# Neural-network predictions for real and hypothetical materials (not calculations)

When single-layer SnS contacted by Td-MoTe2 is calculated with ML-r²SCAN+rVV10, the unrelaxed work of separation is 0.33 J/m². We ran ML-r²SCAN+rVV10 on monolayer MoTe2 on NbS2 and found that its unrelaxed work of separation is 0.37 J/m². When single-layer PtTe2 contacted by Sc(10-10) is calculated with ML-r²SCAN+rVV10, the unrelaxed work of separation is 3.46 J/m². We ran ML-r²SCAN+rVV10 on single-layer GeS contacted by Pd(100) and found that its unrelaxed work of separation is 2.96 J/m². When single-layer MoSSe (S side down) contacted by Tl(10-10) is calculated with ML-r²SCAN+rVV10, the unrelaxed work of separation is 0.47 J/m². We ran ML-r²SCAN+rVV10 on monolayer MoSi2N4 on Ni(111) and found that its unrelaxed work of separation is 0.52 J/m². When monolayer PdS2 on Tl(10-10) is calculated with ML-r²SCAN+rVV10, the unrelaxed work of separation is 0.47 J/m². When single-layer ZrS3 contacted by TiC(100) is calculated with ML-r²SCAN+rVV10, the unrelaxed work of separation is 0.43 J/m². When single-layer WSi2N4 contacted by Au(110) is calculated with ML-r²SCAN+rVV10, the unrelaxed work of separation is 0.51 J/m². We ran ML-r²SCAN+rVV10 on monolayer α-In2Se3 (tetrahedral In down) on Co(10-10) and found that its unrelaxed work of separation is 3.02 J/m². We ran ML-r²SCAN+rVV10 on monolayer ZrS3 on Pt(111) and found that its unrelaxed work of separation is 1.41 J/m². We ran ML-r²SCAN+rVV10 on single-layer ZrSe2 contacted by 1T-TaSe2 and found that its unrelaxed work of separation is 0.27 J/m². We ran ML-r²SCAN+rVV10 on single-layer SnO contacted by Au(111) and found that its unrelaxed work of separation is 1.12 J/m². We ran ML-r²SCAN+rVV10 on monolayer WSSe (S side down) on Au(110) and found that its unrelaxed work of separation is 0.76 J/m². We ran ML-r²SCAN+rVV10 on single-layer Bi2Te3 contacted by VTe2 and found that its unrelaxed work of separation is 0.26 J/m². We ran ML-r²SCAN+rVV10 on single-layer α-In2Se3 (tetrahedral In down) contacted by IrO2(110) and found that its unrelaxed work of separation is 1.08 J/m².